Machine-learning estimates, not calculations

At the ML-predicted r²SCAN+rVV10 level, I4/mmm WSi2(110) on P6/mmm YbSi2(10-11) shows a separation work of 2.2 J/m2.
According to ML-predicted r²SCAN+rVV10, Pd₄Se (100) deposited on gold (111) has a separation work of 3 J/m2.
According to ML-predicted r²SCAN+rVV10, terbium monotelluride (100) deposited on YPd₃ (100) has a separation work of 2.2 J/m2.
According to ML-predicted r²SCAN+rVV10, Im-3m Mo(110) on Pm-3m ScRh3(110) has a separation work of 4.9 J/m2.
According to ML-predicted r²SCAN+rVV10, P6222 NbGe2(10-10) on Fm-3m Mg2Sn(110) (remark: this method failed a lab check: work of separation) has a separation work of 1.7 J/m2.
At the ML-predicted r²SCAN+rVV10 level, P6/mmm TiB2(0001) on I4/m Ta4N5(100) shows a separation work of 4.5 J/m2.
According to ML-predicted r²SCAN+rVV10, molybdenum phosphide (0001) deposited on MgCu₂ (110) has a separation work of 3.7 J/m2.
According to ML-predicted r²SCAN+rVV10, dirhodium phosphide (111) deposited on aluminum niobate (110) (remark: this method failed a lab check: work of separation) has a separation work of 0.9 J/m2.
According to ML-predicted r²SCAN+rVV10, Zr(0001) on W-ended W2B(001) (CuAl2 structure) (remark: this method has passed no lab check, and failed one on pairs that react) has an ideal work of separation (W_sep) of 5 J/m2.
According to ML-predicted r²SCAN+rVV10, SRO (010) deposited on Hf₅Ge₃ (101̄0) has a separation work of 4.7 J/m2.
At the ML-predicted r²SCAN+rVV10 level, ditungsten carbide (101) deposited on SrZn₂P₂ (0001) (remark: this method failed a lab check: work of separation) shows a separation work of 2.5 J/m2.
According to ML-predicted r²SCAN+rVV10, zirconium carbide (100) deposited on LuPd (110) has a separation work of 2.3 J/m2.
At the ML-predicted r²SCAN+rVV10 level, Cmcm CrB(111) on Pm-3m HoHg(100) shows a separation work of 3.4 J/m2.
According to ML-predicted r²SCAN+rVV10, sodium fluoride (100) deposited on zinc fluoride (100) has a separation work of 0.6 J/m2.
At the ML-predicted r²SCAN+rVV10 level, tantalum dioxide (101) deposited on Fe₃Al₂Si₄ (021) shows a separation work of 2.3 J/m2.
According to ML-predicted r²SCAN+rVV10, titanium monoboride (001) deposited on lanthanum fluoride selenide (101̄0) (remark: this method failed a lab check: work of separation) has a separation work of 1.6 J/m2.
At the ML-predicted r²SCAN+rVV10 level, titanium disilicide (010) [Cmcm] deposited on silver(III) oxide (010) (remark: this method failed a lab check: work of separation) shows a separation work of 9.4 J/m2.
According to ML-predicted r²SCAN+rVV10, TiW (111) [bcc (111)] deposited on dysprosium (101̄0) has a separation work of 3.6 J/m2.
At the ML-predicted r²SCAN+rVV10 level, copper germanium telluride (010) deposited on sodium (110) shows a separation work of 1.5 J/m2.
According to ML-predicted r²SCAN+rVV10, zinc indium selenide (100) deposited on scandium fluoride (100) has a separation work of 0.8 J/m2.
At the ML-predicted r²SCAN+rVV10 level, P4/mmm PdHg(101) on R-3m KLuS2(10-11) (remark: this method failed a lab check: work of separation) shows a separation work of 0.5 J/m2.
At the ML-predicted r²SCAN+rVV10 level, titanium nitride (001) on a B-terminated dimolybdenum boride (001) (CuAl2 structure) substrate (remark: this method has passed no lab check, and failed one on pairs that react) shows an ideal work of separation (W_sep) of 2.2 J/m2.
At the ML-predicted r²SCAN+rVV10 level, strontium titanate (110) deposited on gallium antimonide (110) shows a separation work of 0.5 J/m2.
At the ML-predicted r²SCAN+rVV10 level, Fm-3m Co2FeAl(110) on Cmc21 HfGeTe4(010) (remark: this method failed a lab check: work of separation) shows a separation work of 1 J/m2.
At the ML-predicted r²SCAN+rVV10 level, Ni₃Ge (111) deposited on lead selenide (111) (remark: this method failed a lab check: work of separation) shows a separation work of 1 J/m2.
At the ML-predicted r²SCAN+rVV10 level, SiC₂N₄ (100) deposited on AgCd₂GaS₄ (100) shows a separation work of 1.3 J/m2.
According to ML-predicted r²SCAN+rVV10, P4/mmm TiAlN2(001) [rock salt (100)] on P-3m1 Sc2C(0001) has a separation work of 2.4 J/m2.
According to ML-predicted r²SCAN+rVV10, tetragonal hafnium oxide (001) deposited on Sr₄As₂O (001) has a separation work of 1.2 J/m2.
At the ML-predicted r²SCAN+rVV10 level, Pm-3m SrMg(111) on I41/amd HfSiO4(100) (remark: this method failed a lab check: work of separation) shows a separation work of 1 J/m2.
At the ML-predicted r²SCAN+rVV10 level, P6/mmm YCu5(11-21) on R3m KBrO3(11-20) (remark: this method failed a lab check: work of separation) shows a separation work of 3.9 J/m2.
According to ML-predicted r²SCAN+rVV10, Fm-3m LaMg3(110) on Pnma LaCrO3(100) (remark: this method failed a lab check: work of separation) has a separation work of 2.1 J/m2.
At the ML-predicted r²SCAN+rVV10 level, niobium arsenide (001) deposited on Hf₃Si₂ (100) shows a separation work of 4 J/m2.